All results below come from a machine-learned surrogate that estimates what the named method would give; none is a calculation or measurement. Some random noise has been added.

The table lists the ML-r2SCAN relaxed adhesion energy (work per area to split the interface, minimized over which surface keeps the impurity) for an overlayer of V(110) on orthorhombic perovskite-type LaInO3(100) with H at a coverage of 1/4 ML at the buried interface (remark: not checked against measurements) as 2.7 J/m2.
The work of separation (relaxed separated slabs minus the joined interface, per unit area, with the impurity on its preferred side) obtained with ML-r2SCAN for TiN(001) bonded to bixbyite-type Y2O3(110) with Mg at 0.56 monolayer coverage in between (remark: not checked against measurements) is 0.9 J/m².
If you need the impurity-modified work of separation for the Ga(010)/TaB(111) (CrB structure) interface with Al at a dose of 6.8e14 cm^-2 (remark: this method has passed no lab check, and failed one on pairs that react), ML-r2SCAN+rVV10 gives 2.3 J/m2.
The ML-r2SCAN value of the work of separation (relaxed, with the impurity staying on whichever surface gives the lower energy) for Ag(001) in contact with GeO2(100) (rutile structure) across an interface containing 2/3 ML of C (remark: not checked against measurements) is 0.1 J/m2.
Going by ML-r2SCAN+rVV10, the relaxed work of separation (impurity left on the energetically preferred surface) for Au(001) deposited over 3.0e14 B atoms per square centimetre on Al-ended Nb2AlC(0001) (211 MAX structure) (remark: this method has passed no lab check, and failed one on pairs that react) should be about 3.3 J/m².
We report the ML-r2SCAN relaxed separation energy per unit area for a film of Pb(001) on calcium hexaboride-type LaB6(111) with 8.7 Cl atoms per square nanometre at the interface (remark: not checked against measurements) as 0.44 J/m2.
Here the relaxed interfacial work of separation for the Na(110)/ZrO2(111) (baddeleyite structure) interface with B at a dose of 1.3e15 cm^-2 (remark: not checked against measurements) is given by ML-r2SCAN as about 0.50 J/m².
Within the ML-r2SCAN approximation, the relaxed separation work for the Rh(111)/YF3(010) (β-YF3 structure) boundary decorated with 0.45 ML of O (remark: not checked against measurements) takes the value 0.3 J/m².
